Estimates for ideal, clean interfaces

According to estimated r²SCAN+rVV10, P6₃/mmc Ti(0001) on top of Pm3̄m Sr₃BiN(110) (remark: this method failed a lab check: work of separation) has a work of separation per unit area of 1.2 J m-2.